Output of a DFT surrogate for possibly hypothetical materials

Crystal	Theory	Remark	Valence offset (film less substrate) [eV]
orthorhombic Cd2GeAs4(100)/orthorhombic CaSO4(100) heterojunction	ML-r²SCAN+rVV10 with HSE06 band edges	-	3.95
trigonal MgBr2(0001)/monoclinic Zn3Mo2O9(101) heterojunction, fit 2	ML-r²SCAN+rVV10 with HSE06 band edges	-	-0.47
cubic CaS(100)/rhombohedral NaErS2(0001) heterojunction	ML-r²SCAN+rVV10 with HSE06 band edges	4f levels left out	-0.63
cubic LiI(110)/orthorhombic Na2PtO2(011) heterojunction	ML-r²SCAN+rVV10 with HSE06 band edges	-	-1.42
orthorhombic Ba2ZnSb2(110)/cubic KHgF3(100) heterojunction	ML-r²SCAN+rVV10 with HSE06 band edges	-	2.27
trigonal CaCd2Sb2(0001)/rosiaite-type PbSb2O6(11-20) heterojunction	ML-r²SCAN+rVV10 with HSE06 band edges	-	2.43
cubic NaCl(100)/orthorhombic Si2N2O(110) heterojunction	ML-r²SCAN+rVV10 with HSE06 band edges	-	-1.25
rhombohedral CaCN2(01-12)/NaCl-type HoN(100) heterojunction	ML-r²SCAN+rVV10 with HSE06 band edges	4f levels left out	-1.96